Surrogate-model predictions

MgCu₂ (111)/palladium monosilicide (101)
functional: surrogate r²SCAN+rVV10
work of interfacial separation: 2.8 J/m²

titanium nitride (001)/titanium carbide (110)
functional: surrogate r²SCAN+rVV10
remark: this method has passed no lab check, and failed one on pairs that react
work of separation (WoS): 3.14 J/m²

lead selenide (100)/Ba₂PdF₆ (100)
functional: surrogate r²SCAN+rVV10
work of interfacial separation: 0.75 J/m²

BaMg₂Bi₂ (10-11)/CaZn₂P₂ (10-11)
functional: surrogate r²SCAN+rVV10
work of interfacial separation: 0.7 J/m²

tantalum phosphide (001)/Ti₃AlC (110)
functional: surrogate r²SCAN+rVV10
work of interfacial separation: 4.91 J/m²

Pm-3m PaIr3(100) on Pm-3m PrCd(111)
functional: surrogate r²SCAN+rVV10
work of interfacial separation: 4.06 J/m²

scandium antimonide (100)/Co₂FeAl (110)
functional: surrogate r²SCAN+rVV10
work of interfacial separation: 2.16 J/m²

platinum silicide (100)/SrIn₂P₂ (0001)
functional: surrogate r²SCAN+rVV10
remark: this method failed a lab check: work of separation
work of interfacial separation: 2.31 J/m²

Pm-3m NdZn(110) on P21/m HfS3(001)
functional: surrogate r²SCAN+rVV10
remark: this method failed a lab check: work of separation
work of interfacial separation: 2.02 J/m²

SrPd₅ (0001)/platinum (111)
functional: surrogate r²SCAN+rVV10
work of interfacial separation: 3.74 J/m²

copper (111)/indium antimonide (100)
functional: surrogate r²SCAN+rVV10
remark: this method failed a lab check: work of separation
work of interfacial separation: 1.57 J/m²

TbHg (110)/orthorhombic bismuth vanadate (010)
functional: surrogate r²SCAN+rVV10
remark: this method failed a lab check: work of separation
work of interfacial separation: 2.16 J/m²

cobalt monoboride (110)/LiPb (01-12)
functional: surrogate r²SCAN+rVV10
work of interfacial separation: 2.1 J/m²

Mn₂Au (001)/platinum (111)
functional: surrogate r²SCAN+rVV10
work of interfacial separation: 4.44 J/m²

Cu3Au(111) on TiAl-ended Ti3AlN(111) (antiperovskite structure)
functional: surrogate r²SCAN+rVV10
remark: this method has passed no lab check, and failed one on pairs that react
work of separation (WoS): 3.56 J/m²

palladium (100)/Ru₅Si₃ (010)
functional: surrogate r²SCAN+rVV10
work of interfacial separation: 4 J/m²

hafnium dodecaboride (111)/trititanium aluminide (0001)
functional: surrogate r²SCAN+rVV10
work of interfacial separation: 7.39 J/m²

titanium silicon carbide (0001)/SrGeTeO₆ (11-20)
functional: surrogate r²SCAN+rVV10
remark: this method failed a lab check: work of separation
work of interfacial separation: 5.43 J/m²

CuAu (101)/Nb-terminated Nb₂AlC (0001)
functional: surrogate r²SCAN+rVV10
remark: this method has passed no lab check, and failed one on pairs that react
work of separation (WoS): 4.01 J/m²

Pm-3m YPt3(100) on Fm-3m ScAs(100)
functional: surrogate r²SCAN+rVV10
work of interfacial separation: 2.72 J/m²

silver hexafluoroantimonate (100)/lead bromide (100)
functional: surrogate r²SCAN+rVV10
work of interfacial separation: 0.33 J/m²

tungsten ditelluride (001)/V₃B₂ (100)
functional: surrogate r²SCAN+rVV10
work of interfacial separation: 1.58 J/m²

niobium phosphide (001)/magnesium germanide (111)
functional: surrogate r²SCAN+rVV10
remark: this method failed a lab check: work of separation
work of interfacial separation: 2.13 J/m²

BaNbO₃ (100)/SrHg (111)
functional: surrogate r²SCAN+rVV10
work of interfacial separation: 1.36 J/m²

R-3m As(0001) on I4/mmm HfH2(101)
functional: surrogate r²SCAN+rVV10
work of interfacial separation: 1.13 J/m²

I4/mmm In(101) on P63/mmc Ti(10-11)
functional: surrogate r²SCAN+rVV10
work of interfacial separation: 2.88 J/m²

diyttrium carbide (0001)/tantalum diantimonide (10-1)
functional: surrogate r²SCAN+rVV10
work of interfacial separation: 2.34 J/m²

dinickel silicide (001)/NbIr₃ (111)
functional: surrogate r²SCAN+rVV10
work of interfacial separation: 4.55 J/m²

iridium (111)/calcium tungstate (112)
functional: surrogate r²SCAN+rVV10
remark: this method failed a lab check: a work of adhesion's change between two substrates
work of separation (WoS): 0.81 J/m²

Cu₃Al (001)/strontium hydride bromide (001)
functional: surrogate r²SCAN+rVV10
remark: this method failed a lab check: work of separation
work of interfacial separation: 0.38 J/m²

Cr₃C (011)/TiGa₃ (001)
functional: surrogate r²SCAN+rVV10
work of interfacial separation: 4.42 J/m²

R-3c InF3(01-12) on P63/mmc K3Sb(0001)
functional: surrogate r²SCAN+rVV10
work of interfacial separation: 0.99 J/m²